ZrTa7BiPd7S12O12 [P21/c]
functional: ML-DFT-HSE06
volumetric mass density: 7.50 g/cm^3